Learned estimates of DFT results for known or invented materials

R-3m LiRhO2(10-14) on R-3m Cs2O(10-14) by ML-r2SCAN+rVV10 with HSE06 band edges → valence offset (film less substrate) 0.01 eV
melt-quenched amorphous Te₀.₄₄Sb₀.₃₉Sn₀.₁₇ by ML-r2SCAN+rVV10 (remark: a learned potential made the glass) → density 6.05 g/cm³
amorphous Ga51B34Zr15 oxide by ML-DFT-r2SCAN (remark: a learned potential made the glass) → static dielectric constant 10.1
BaTe₂ (100) [I4/mcm]/SnO₂ (110) [P4₂/mnm] stack by ML-r2SCAN+rVV10 with HSE06 band edges → valence offset (film less substrate) 3.26 eV
tetragonal Sr₄Sn₂N (I4₁/amd), neutral nitrogen-site vacancy, N-rich growth conditions by ML-DFT-r2SCAN → formation energy 1.89 eV
cubic V₃RhN (Pm-3m) by ML-DFT-r2SCAN → formation energy -0.78 eV per atom
Ia-3d Y3Al5O12(110) on Pm-3m BaSnO3(100) by ML-r2SCAN+rVV10 with HSE06 band edges → valence offset (film less substrate) -0.19 eV
tetragonal KCa₆Y₂BO₁₁ (I-4) by ML-DFT-HSE06 → predicted band gap 5.36 eV
interface of Zn₀.₈₇₅Mg₀.₁₂₅Se₀.₆₈₇₅Te₀.₃₁₂₅ with InAs₀.₆₂₅P₀.₃₇₅, strained to Zn₀.₁₂₅Cd₀.₈₇₅Se (001) by ML-HSE06+SOC (remark: this method failed a lab check) → electron barrier from the first layer into the second -0.75 eV
P42/mnm MgH2(100) on Fm-3m Rb2Se(111) by ML-r2SCAN+rVV10 with HSE06 band edges → valence offset (film less substrate) -3.13 eV
rhombohedral LuAl₃S₆ (R3) by ML-r2SCAN+rVV10 → shear modulus 45.3 GPa
melt-quenched amorphous Te₀.₇₅Si₀.₁₈Ge₀.₀₇ by ML-r2SCAN+rVV10 (remark: a learned potential made the glass) → Young's modulus 17.3 GPa